NdBO3 [Pnma], Si on B's site | ML-r2SCAN with HSE06 band edges (remark: further charges may be stable; 4f levels left out) | (+1/0) charge transition level below the CBM: 2.68 eV
CaCrO4 [I41/a], Cr on Ca's site | ML-hybrid DFT (HSE06) (remark: further charges may be stable) | (+1/0) charge transition level below the CBM: 1.32 eV
ordered Cd0.5Zn0.5Se [P-4m2, #115], Al_Zn | ML-r2SCAN+rVV10 with HSE06 band edges (remark: further charges may be stable) | (+1/0) charge transition level below the CBM: 0.01 eV
In3O3N [R-3m, #166], O_i | ML-hybrid DFT (HSE06) (remark: further charges may be stable) | (+1/0) charge transition level below the CBM: 0.69 eV
Hf2Ba3O7 [I4/mmm, #139], O_i | ML-r2SCAN with HSE06 band edges (remark: further charges may be stable) | (+1/0) charge transition level below the CBM: 4.57 eV
MgF2 [Pbcn], O on F's site | ML-hybrid DFT (HSE06) (remark: further charges may be stable) | (+1/0) charge transition level below the CBM: 7.94 eV
GaF3 (gallium fluoride) [Cmcm, #63], O_F | ML-r2SCAN with HSE06 band edges (remark: further charges may be stable) | (+1/0) charge transition level below the CBM: 5.99 eV
Ge3P4 [P-43m, #215], P_Ge | ML-hybrid DFT (HSE06) (remark: further charges may be stable) | (+1/0) charge transition level below the CBM: 0.00 eV
ZnCu2SiSe2S2 [C2, #5], Tm_Zn | ML-hybrid DFT (HSE06) (remark: further charges may be stable; 4f levels left out) | (+1/0) charge transition level below the CBM: 0.09 eV
TlKO2 [R-3m, #166], H_i | ML-r2SCAN with HSE06 band edges (remark: further charges may be stable) | (+1/0) charge transition level below the CBM: 0.01 eV
NaTaN2 [R-3m], W on Ta's site | ML-r2SCAN with HSE06 band edges (remark: further charges may be stable) | (+1/0) charge transition level below the CBM: 0.36 eV
SbAsO4 [P21/m, #11], N_Sb | ML-r2SCAN+rVV10 with HSE06 band edges (remark: further charges may be stable) | (+1/0) charge transition level below the CBM: 3.68 eV